Estimated by a model fitted to DFT

estimated DFT-HSE06 gives Al on Ga's site next to interstitial Mn in wurtzite GaN (P63mc) (remark: shallow levels aren't counted) an E_CBM - E(1+/0) of 0.88 eV.
ML-predicted DFT-HSE06 gives Nb on Hf's site next to W on Hf's site in monoclinic HfO2 (P21/c) (remark: shallow levels aren't counted) an E_CBM - E(3+/2+) of 3.02 eV.
surrogate DFT-HSE06 predicts that Ga_Zr-P_O in m-ZrO₂ (remark: shallow levels aren't counted) has an E_CBM - E(4+/2+) of 2.81 eV.
ML-DFT-HSE06 predicts that Mn_Ga-V_P in zinc-blende GaP (remark: shallow levels aren't counted) has an E_CBM - E(1+/0) of 1.89 eV.
ML-DFT-HSE06 predicts that Mg_Si-Sc_Si in alpha-quartz SiO₂ (remark: shallow levels aren't counted) has an E_CBM - E(1+/0) of 7.32 eV.
surrogate DFT-HSE06 gives P_C-Mnᵢ in 4H-SiC (P6₃mc) (remark: shallow levels aren't counted) an E_CBM - E(3+/2+) of 2.63 eV.
ML-estimated DFT-HSE06 predicts that Ge_La-S_O in hexagonal La₂O₃ (P-3m1) (remark: shallow levels aren't counted) has an E_CBM - E(5+/3+) of 3.74 eV.
surrogate DFT-HSE06 predicts that Al_Ga-K_Ga in monoclinic Ga₂O₃ (remark: shallow levels aren't counted) has an E_CBM - E(1+/0) of 3.47 eV.
ML-DFT-HSE06 gives As_N-Hf_Al in wurtzite AlN (P6₃mc) (remark: shallow levels aren't counted) an E_CBM - E(0/1−) of 0.48 eV.
surrogate DFT-HSE06 predicts that W_Ga-Coᵢ in zinc-blende GaAs (remark: shallow levels aren't counted) has an E_CBM - E(2+/1+) of 0.75 eV.
estimated DFT-HSE06 gives Cu_Mg-Hᵢ in rock-salt MgO (remark: shallow levels aren't counted) an E_CBM - E(2+/1+) of 6.04 eV.
ML-DFT-HSE06 predicts that Li on Al's site next to interstitial Cl in α-Al2O3 (R-3c) (remark: shallow levels aren't counted) has an E_CBM - E(1+/0) of 7.03 eV.
estimated DFT-HSE06 gives Pt_Si-Mnᵢ in c-Si (remark: shallow levels aren't counted) an E_CBM - E(0/1−) of 0.19 eV.
surrogate DFT-HSE06 predicts that Mg on Ge's site next to Na on Ge's site in rutile GeO2 (P42/mnm) (remark: shallow levels aren't counted) has an E_CBM - E(1−/2−) of 2.02 eV.